Output of a DFT surrogate for materials that may not exist.

[ML-r2SCAN] InP(100) covered by Hf₂Si: interface energy = 0.16 J/m²
[ML-PBE0] RaY₂Si₃O₁₀ [P2₁/m, #11] (remark: without LO-TO splitting): highest zone-center phonon frequency = 1091 cm-1
[ML-r²SCAN+rVV10] amorphous C₄₅Si₃₄N₂₁ (2.423 g/cm3) (remark: a learned potential made the glass): Young's modulus = 191 GPa
[ML-HSE06 with spin–orbit coupling] Al₀.₈₇₅In₀.₁₂₅As/Ga₀.₀₆₂₅In₀.₉₃₇₅P heterostructure grown on InP(110) (remark: this method failed a lab check): electron barrier from the first layer into the second = -0.52 eV